At the ML-HSE06 level, monoclinic Rb4Sb2S5 in #8 shows a predicted energy band gap of 2.99 eV. According to ML-HSE06, orthorhombic BOF in #62 has a predicted energy band gap of 9.25 eV. According to ML-HSE06, cubic IrSnTl2O6 in #225 has a predicted energy band gap of 0.00 eV. At the ML-HSE06 level, rhombohedral InBa2SiS5 in #146 shows a predicted energy band gap of 1.91 eV. At the ML-HSE06 level, tetragonal NiGaLi2CsO6 in #77 shows a predicted energy band gap of 2.74 eV. At the ML-HSE06 level, monoclinic RuGe in #12 shows a predicted energy band gap of 0.00 eV. At the ML-HSE06 level, monoclinic C5H9N3O in #14 shows a predicted energy band gap of 5.41 eV. At the ML-HSE06 level, monoclinic C6H20N2S6 in #13 shows a predicted energy band gap of 3.68 eV. At the ML-HSE06 level, orthorhombic LaTmB2O6 in #26 (remark: 4f levels left out) shows a predicted energy band gap of 6.70 eV. At the ML-HSE06 level, triclinic Ta4TiAlLa4KO20 in #2 shows a predicted energy band gap of 4.40 eV. At the ML-HSE06 level, triclinic VAc16Li8As7O48 in #2 shows a predicted energy band gap of 4.53 eV. According to ML-HSE06, Mg2AuSiS4 in I-42m has a predicted energy band gap of 0.28 eV. According to ML-HSE06, C32H28CaO14SrZn4 in C2/m has a predicted energy band gap of 4.78 eV. According to ML-HSE06, rhombohedral GaLaTe2 in #166 has a predicted energy band gap of 0.71 eV. At the ML-GW (G0W0 from r2SCAN) level, BaCaGe4SeO13 in P-1 shows a predicted energy band gap of 5.53 eV. At the ML-HSE06 level, tetragonal Ce2SbO2 in #139 shows a predicted energy band gap of 0.00 eV. According to ML-HSE06, monoclinic ReNaK4O6 in #12 has a predicted energy band gap of 3.69 eV. According to ML-HSE06, tetragonal Rh2ScGeSi in #107 has a predicted energy band gap of 0.00 eV. According to ML-HSE06, orthorhombic HfZn2Rb2SeS4 in #63 has a predicted energy band gap of 1.43 eV. According to ML-HSE06, orthorhombic MoRbSbO6 in #46 has a predicted energy band gap of 3.93 eV. According to ML-HSE06, KBiTi2O6 in Amm2 has a predicted energy band gap of 4.01 eV. According to ML-HSE06, cubic Cr4Mn3SrO12 in #204 has a predicted energy band gap of 0.00 eV. At the ML-HSE06 level, CsHgAlTe3 in Cm shows a predicted energy band gap of 1.69 eV. At the ML-HSE06 level, tetragonal SrNa2F4 in #97 shows a predicted energy band gap of 8.52 eV.